ML estimates for known or invented materials (not simulated directly)

Compound, Space group, Functional, Shear modulus [GPa]
SnMnNiSe3, "P21/m, No. 11", ML-r²SCAN+rVV10, 18.0